Estimates, from a fitted model

# ML-estimated formation energy [eV/atom]; ML-estimated total thermal conductivity [W/(m K)]; ML-estimated melting point [kelvin]; ML-estimated modulus of compression [GPa]; ML-estimated linear thermal expansivity [10⁻⁶/K]
Gd5Cl11 -2.45 1.75 1088 33.9 21
Si2Ag 0.09 10.7 1031 87 11
BaY5Cu8P7 -0.96 5.2 1750 90 13
Cs6ScBr3Cl12 -1.86 0.52 643 11.0 37
SmSnH3S5 -0.83 1.01 855 32.5 15
MgAs -0.59 2.34 1315 54 13
V2.88Fe0.12Si -0.45 13.6 2094 179 9
CaZn4 -0.24 47.8 960 60 21
Ba4Sn3S10 -1.47 0.88 1257 39.8 13
SbTe (P-3m1, trigonal) -0.12 1.05 845 37.5 17
CaFe(GeO3)2 -2.22 3.68 1507 108 10
Eu3Y5O12 -3.80 4.57 2486 142 7.3
Cs3K2AgSb2 -0.50 0.52 851 15.0 35
Ni2SIn -0.43 19.0 1184 102 15
CsMo3Te3 -0.55 1.85 1289 27.5 22
Sc3S2 -1.72 14.7 2043 93 12
Si(TeO3)2 -1.76 3.19 1076 40.0 13
KLaCs2Cl6 (Fm-3m, cubic) -2.47 0.74 1082 16.5 29
LiAlBr4 (P21/c) -1.54 0.77 488 10.7 32
Si3PtO8 -2.41 9.2 1348 63 9
Fe0.92Si2Pt0.08 -0.34 10.8 1527 172 9
LuNbO6Sr2 -3.41 2.62 2710 147 8